Output of a DFT surrogate for real and hypothetical materials.

At the ML-r2SCAN+rVV10 with HSE06 band edges level, Sr2NBr (0001) on top of Lu2O3 (110) shows a VBM of Sr2NBr relative to Lu2O3 of 0.28 eV.
At the ML-r2SCAN+rVV10 with HSE06 band edges level, CrGeTe3 (0001) on top of MnTe (0001) shows a VBM of CrGeTe3 relative to MnTe of 0.33 eV.
At the ML-r2SCAN+rVV10 with HSE06 band edges level, AgSbF6 (100) on top of SiC (100) (F-43m) shows a VBM of AgSbF6 relative to SiC of -2.41 eV.
At the ML-r2SCAN+rVV10 with HSE06 band edges level, RbErO2 (10-14) on top of Ho2O2Se (0001), fit 2 (remark: 4f levels left out) shows a VBM of RbErO2 relative to Ho2O2Se of -1.98 eV.
According to ML-r2SCAN+rVV10 with HSE06 band edges, HfS2 (0001) on top of cubic CdSe (110), fit 3 has a VBM of HfS2 relative to CdSe of -0.71 eV.
According to ML-r2SCAN+rVV10 with HSE06 band edges, Pca21 HfO2(210) on Fm-3m Cs2ZrCl6(110) has a VBM of HfO2 relative to Cs2ZrCl6 of 0.81 eV.
At the ML-r2SCAN+rVV10 with HSE06 band edges level, Rb2Te (110) on top of AlInP2 (001) [zincblende (100)] shows a VBM of Rb2Te relative to AlInP2 of -0.44 eV.
At the ML-r2SCAN+rVV10 with HSE06 band edges level, LaNbO4 (110) on top of TcP3 (100) shows a VBM of LaNbO4 relative to TcP3 of -1.50 eV.
At the ML-r2SCAN+rVV10 with HSE06 band edges level, Fm-3m K2O(111) on R-3m Ca2PI(0001) shows a VBM of K2O relative to Ca2PI of 1.34 eV.
At the ML-r2SCAN+rVV10 with HSE06 band edges level, CaAgAs (0001) on top of BaMgF4 (010) shows a VBM of CaAgAs relative to BaMgF4 of 7.04 eV.
According to ML-r2SCAN+rVV10 with HSE06 band edges, MgCl2 (0001) on top of CdP2 (100) has a VBM of MgCl2 relative to CdP2 of -4.33 eV.
At the ML-r2SCAN+rVV10 with HSE06 band edges level, Imm2 SrSi6N8(010) on Fd-3m Ge(100) shows a VBM of SrSi6N8 relative to Ge of -2.15 eV.
According to ML-r2SCAN+rVV10 with HSE06 band edges, MgBr2 (0001) on top of AlInN2 (100) [wurtzite (11-20)] has a VBM of MgBr2 relative to AlInN2 of -2.37 eV.
According to ML-r2SCAN+rVV10 with HSE06 band edges, CaGeN2 (101) on top of corundum-type Co2O3 (10-11) has a VBM of CaGeN2 relative to Co2O3 of 1.04 eV.
At the ML-r2SCAN+rVV10 with HSE06 band edges level, KCl (110) on top of SrBi2O4 (100) shows a VBM of KCl relative to SrBi2O4 of -1.66 eV.
At the ML-r2SCAN+rVV10 with HSE06 band edges level, rhombohedral MoS2 (0001) on top of rhombohedral InS (0001) shows a VBM of MoS2 relative to InS of 0.46 eV.
According to ML-r2SCAN+rVV10 with HSE06 band edges, K3As (10-10) on top of Gd2O3 (110) (remark: 4f levels left out) has a VBM of K3As relative to Gd2O3 of 2.91 eV.
At the ML-r2SCAN+rVV10 with HSE06 band edges level, Cmcm MgTi2O5(110) on I-42m Cu2WS4(001) shows a VBM of MgTi2O5 relative to Cu2WS4 of -1.06 eV.
At the ML-r2SCAN+rVV10 with HSE06 band edges level, YF3 (101) on top of BeTe (110) shows a VBM of YF3 relative to BeTe of -6.66 eV.
According to ML-r2SCAN+rVV10 with HSE06 band edges, KF (100) on top of SrTiN2 (001), fit 2 has a VBM of KF relative to SrTiN2 of -5.70 eV.
According to ML-r2SCAN+rVV10 with HSE06 band edges, Rb2Te (111) on top of Rb2P3 (011) has a VBM of Rb2Te relative to Rb2P3 of -1.04 eV.
At the ML-r2SCAN+rVV10 with HSE06 band edges level, I-42d CuGaTe2(110) on P21/c LaTaO4(100), fit 3 shows a VBM of CuGaTe2 relative to LaTaO4 of 3.49 eV.
According to ML-r2SCAN+rVV10 with HSE06 band edges, R-3c Al2O3(0001) on Pnma BaH2(001) has a VBM of Al2O3 relative to BaH2 of -2.06 eV.
At the ML-r2SCAN+rVV10 with HSE06 band edges level, RbTmS2 (10-14) on top of BaI2 (001) (remark: 4f levels left out) shows a VBM of RbTmS2 relative to BaI2 of 0.26 eV.